These calculated values have been blurred a little, so none is exact

When the Fe_Ga substitutional defect with a single H interstitial as its nearest neighbour in β-Ga2O3 is calculated with approximate HSE06, the binding energy (positive if they attract) (Fe_Ga(-1) + H_i(+1) → Fe_Ga–H_i(0)) is 0.71 eV.

When Mg replacing a Hf atom in polar orthorhombic HfO2 is calculated with approximate HSE06 (remark: the host may rearrange around Mg_Hf(0)), the energy of the 0/-2 transition below the conduction band bottom is 4.35 eV.